Values estimated by a neural network for materials that may not exist (not simulated directly).

[ML-r2SCAN+rVV10] amorphous Ti40Bi37Ga17Ta6 oxide (remark: a learned potential made the glass): Young's modulus E = 80 GPa